According to ML-r²SCAN+rVV10 shifted to the HSE06 gap, YInSe3 [Imm2] has a birefringence value (Δn) at λ = 589 nm of 0.23. According to ML-r²SCAN shifted to the HSE06 gap, Nd2O2S [I4/mmm] has a birefringence value (Δn) at λ = 589 nm of 0.10. At the ML-r²SCAN+rVV10 shifted to the HSE06 gap level, tetragonal AgSc₅Se₈ [P-42m] shows a birefringence value (Δn) at λ = 589 nm of 0.09. At the ML-r²SCAN+rVV10 shifted to the HSE06 gap level, monoclinic BiTlCl₆ [C2] shows a birefringence value (Δn) at λ = 589 nm of 0.08. At the ML-r²SCAN+rVV10 shifted to the HSE06 gap level, TeMnBi [P4/nmm] shows a birefringence value (Δn) at λ = 589 nm of 0.6. According to ML-r²SCAN shifted to the HSE06 gap, hexagonal RaHfN₂ [P6₃/mmc] has a birefringence value (Δn) at λ = 589 nm of 0.19. According to ML-r²SCAN+rVV10 shifted to the HSE06 gap, triclinic Ge₈H₉ClF₅NSe [P-1] has a birefringence value (Δn) at λ = 589 nm of 0.22. At the ML-r²SCAN shifted to the HSE06 gap level, KFr2BF6 [R3] shows a birefringence value (Δn) at λ = 589 nm of 0.0020. According to ML-r²SCAN+rVV10 shifted to the HSE06 gap, tetragonal Rb₂Li₂SSe [P4mm] has a birefringence value (Δn) at λ = 589 nm of 0.019. According to ML-r²SCAN+rVV10 shifted to the HSE06 gap, triclinic K₆BaLi₃In₃Sb₈ [P1] has a birefringence value (Δn) at λ = 589 nm of 0.8. At the ML-r²SCAN+rVV10 shifted to the HSE06 gap level, rhombohedral TlSbSSe [R3m] shows a birefringence value (Δn) at λ = 589 nm of 0.4. At the ML-r²SCAN shifted to the HSE06 gap level, rhombohedral CaY₂Ag₂O₅ [R-3m] shows a birefringence value (Δn) at λ = 589 nm of 0.06. At the ML-r²SCAN+U shifted to the HSE06 gap level, MnP2O6 [C2/c] shows a birefringence value (Δn) at λ = 589 nm of 0.03. At the ML-r²SCAN+rVV10 shifted to the HSE06 gap level, orthorhombic UP₂O₇ [Fddd] shows a birefringence value (Δn) at λ = 589 nm of 0.05. According to ML-r²SCAN shifted to the HSE06 gap, triclinic Zn₂B₂O₅ [P-1] has a birefringence value (Δn) at λ = 589 nm of 0.08. At the ML-r²SCAN+rVV10 shifted to the HSE06 gap level, monoclinic C₁₂H₆N₄O₂Ta₂ [P2₁/c] shows a birefringence value (Δn) at λ = 589 nm of 0.6. According to ML-r²SCAN shifted to the HSE06 gap, monoclinic Sc₂TiO₅ [P2₁/c] has a birefringence value (Δn) at λ = 589 nm of 0.09. According to ML-r²SCAN+rVV10 shifted to the HSE06 gap, Sr2SiSe5 [Cm] has a birefringence value (Δn) at λ = 589 nm of 0.3. According to ML-r²SCAN+U shifted to the HSE06 gap, Rb2KV3F12 [P-1] has a birefringence value (Δn) at λ = 589 nm of 0.07. According to ML-r²SCAN shifted to the HSE06 gap with spin–orbit coupling, rhombohedral CsRb₂Ca₂ICl₆ [R3m] has a birefringence value (Δn) at λ = 589 nm of 0.012. According to ML-r²SCAN+U shifted to the HSE06 gap, tetragonal MgMnGeO₄ [P4₁22] has a birefringence value (Δn) at λ = 589 nm of 0.006. According to ML-r²SCAN shifted to the HSE06 gap, Sr2NpO2Cl4 [C2/m] has a birefringence value (Δn) at λ = 589 nm of 0.08. At the ML-r²SCAN+rVV10 shifted to the HSE06 gap level, triclinic B₂₆H₂₈IrBr₆O₈ [P-1] shows a birefringence value (Δn) at λ = 589 nm of 0.12. According to ML-r²SCAN shifted to the HSE06 gap, rhombohedral Rh₂(CrO₄)₃ [R-3] has a birefringence value (Δn) at λ = 589 nm of 0.15. According to ML-r²SCAN+rVV10 shifted to the HSE06 gap, CsH2ICl6 [C2/c] has a birefringence value (Δn) at λ = 589 nm of 0.4. According to ML-r²SCAN shifted to the HSE06 gap, triclinic Li₂Ti₂VN₅ [P-1] has a birefringence value (Δn) at λ = 589 nm of 1.0. According to ML-r²SCAN shifted to the HSE06 gap, CuSn3O9 [Cc] has a birefringence value (Δn) at λ = 589 nm of 0.6. According to ML-r²SCAN shifted to the HSE06 gap, hexagonal K₃Sr₂C₆O₆N₆F [P6₃/m] has a birefringence value (Δn) at λ = 589 nm of 0.3. According to ML-r²SCAN+U shifted to the HSE06 gap, Mg2CoNbO6 [P63/mmc] has a birefringence value (Δn) at λ = 589 nm of 0.09. According to ML-r²SCAN+rVV10 shifted to the HSE06 gap, triclinic C₆H₁₄SNO₃Zn [P-1] has a birefringence value (Δn) at λ = 589 nm of 0.07. According to ML-r²SCAN+rVV10 shifted to the HSE06 gap, monoclinic BaAs₃ [C2/m] has a birefringence value (Δn) at λ = 589 nm of 0.6. According to ML-r²SCAN+rVV10 shifted to the HSE06 gap, Sr2ZnP2 [Cmc21] has a birefringence value (Δn) at λ = 589 nm of 0.15.